magnesium scandium antimonide Mg$_2$Sc$_8$Sb (C2/m, #12)
functional: ML-r2SCAN meta-GGA
ω$_p$: 1.45 eV

MnSb$_3$–a-HfO$_2$ interface
functional: ML-r2SCAN meta-GGA
remark: a learned potential made the glass
unrelaxed work of separation: 0.32 J/m²

zirconium zinc nitride Zr$_3$Zn$_3$N$_5$ (P6$_3$/mmc, #194)
functional: ML-DFT-LDA
incompressibility: 222 GPa

Co$_2$VSbO$_8$ (P$\bar{1}$, #2)
functional: ML-r²SCAN+rVV10
incompressibility: 204 GPa